Learned estimates of DFT results for possibly hypothetical materials (not calculations).

crystal  symmetry  case  method  remark  result
Li7NbO6  P63/mcm  -  ML-r2SCANh  without LO-TO splitting  highest optical phonon frequency at Γ 803 cm^-1
Pt3Zn2Te  I4/mmm  -  ML-r2SCAN+rVV10  -  estimated Eg 0.00 eV
a-Sb–Te–Se (25 at.% Sb, 51 at.% Te and 24 at.% Se)  -  -  ML-r2SCAN with HSE06's shift  a learned potential made the glass; this method failed a lab check  estimated optical gap E_opt from Tauc extrapolation 0.68 eV
CaIF  P4/nmm  -  ML-GW (G0W0@r2SCAN)  -  estimated Eg 6.52 eV
W7Fe12Ga6  R-3m  -  ML-r²SCAN  -  estimated Eg 0.00 eV
Ba19Bi2Pt6Au4  P-4m2  -  ML-r2SCAN+rVV10  -  formation energy per atom -0.76 eV atom⁻¹
zirconium in silver at 900 K  -  -  ML-r²SCAN  -  free energy change per solute atom on segregation from the bulk to grain boundaries -0.12 eV
LiMg4Sb  Cmmm  (041) surface  ML-r²SCAN  -  E_vac − EF 3.42 eV
Pnma YAlO3(001) on Pmc21 AlInN2(010) [wurtzite (10-10)]  -  -  ML-r2SCAN+rVV10  this method failed a lab check  ideal work of separation (W_sep) 1.74 J/m2
La2Mg4CoIr  Amm2  -  ML-r²SCAN  -  modulus of elasticity in shear 24.8 GPa
amorphous Cu70W19Pb11 oxide  -  -  ML-r2SCAN+rVV10  a learned potential made the glass  formation energy -1.56 eV atom⁻¹
Hf16GaGe7  C2/m  -  ML-r²SCAN  -  modulus of elasticity in shear 83 GPa
K2Hf2Ta7Te3O32  R-3m  -  ML-r²SCAN  -  bulk modulus K 140 GPa
ZnInF5  P21/c  -  ML-r2SCAN+U  -  hole effective mass mp* 4.2 m_e
CaMg5Sb4  P-3m1  (0001) surface  ML-r2SCAN+rVV10  -  valence band maximum below the vacuum level 4.07 eV
amorphous Si52Ca48 oxynitride with 20% N  -  -  ML-r²SCAN  a learned potential made the glass  static k value 9.9